Machine-learning estimates, not calculations

formula  functional  remark  result
film of Ba3P2O8(0001) on trigonal SiO2(01-11)  surrogate r²SCAN+rVV10  -  work of interfacial separation 0.71 J/m²
Cu3Au(111) on NiSi(210) (MnP structure)  surrogate r²SCAN+rVV10  this method has passed no lab check, and failed one on pairs that react  work of separation (WoS) 2.92 J/m²
film of Y5Si3(10-10) on Ba3In2O6(001)  surrogate r²SCAN+rVV10  this method failed a lab check: work of separation  work of interfacial separation 1.78 J/m²
film of PtSe2(0001) on BaPd(010)  surrogate r²SCAN+rVV10  -  work of interfacial separation 1.04 J/m²